Co2RhPd in P4/mmm, (111) surface / ML-r2SCAN meta-GGA / work function Φ 4.9 eV
KGdHfO4 in Cmcm / ML-HSE06 hybrid DFT / predicted energy band gap 5.2 eV
PdSiSe3 in P4/mnc / ML-r2SCAN meta-GGA / high-frequency dielectric constant ε∞ (r2SCAN) 7.5
P-6m2 NbN(10-10) on I-42d AgGaS2(101) / ML-r2SCAN+rVV10 with HSE06 band edges (remark: this method failed a lab check) / n-type Schottky barrier 1.5 eV
Fe3CoSb4 in P-3m1 / ML-r2SCAN meta-GGA / E_form 0.1 eV/atom
rhombohedral NaTmS2(0001) deposited on orthorhombic TlF(001) / ML-r2SCAN+rVV10 with HSE06 band edges (remark: 4f levels left out) / Ev(film) - Ev(substrate) 1.2 eV
CsScSe2 in P63/mmc, at 300 K / ML-r2SCAN+rVV10 / kL (no isotope scattering) 3 W/m-K
a-HfO2-Al2O3-SiO2-SrO (molar ratio 59.9:19.8:13.2:7.2) / ML-r2SCAN+rVV10 (remark: a learned potential made the glass) / gravimetric density 6.6 g/cc